ML-r2SCAN+rVV10 with HSE06 band edges gives the SrSn2As2(0001)/AlN(0001)A contact (remark: this method failed a lab check) an n-SBH of 2.12 eV.
ML-r2SCAN+rVV10 with HSE06 band edges gives the PtGe(011)/Sr3V2O8(0001) contact (remark: this method failed a lab check) an n-SBH of 1.43 eV.